Machine-learning estimates, not calculations

When Cu₃Au (111)/zinc blende-structured BN (110) is calculated with estimated r²SCAN+rVV10 (remark: this method failed its lab check), the work of separation (WoS) is 1.1 J/m2. When Cu (111) on top of LaCu₂ (101̄1) is calculated with estimated r²SCAN+rVV10, the work of interfacial separation is 2.6 J/m2. When Fd-3m YPt2(110) on I4/mmm VNi3(001) is calculated with estimated r²SCAN+rVV10, the work of interfacial separation is 4.1 J/m2. When Ca₃WO₆ (001) on top of SrHfO₃ (010) is calculated with estimated r²SCAN+rVV10, the work of interfacial separation is 2.9 J/m2. We ran estimated r²SCAN+rVV10 on Bi (011̄2) on top of Ag₃Sn (001) and found that its work of interfacial separation is 1 J/m2. When Ta₃Al₂C (100) on top of NaF (100) is calculated with estimated r²SCAN+rVV10 (remark: this method failed a lab check: work of separation), the work of interfacial separation is 1 J/m2. When NbTe₄ (100) on top of Pt₂Si (101) is calculated with estimated r²SCAN+rVV10, the work of interfacial separation is 1.2 J/m2. When Ni₂Ge (101) on top of MgPd (110) is calculated with estimated r²SCAN+rVV10, the work of interfacial separation is 2.5 J/m2.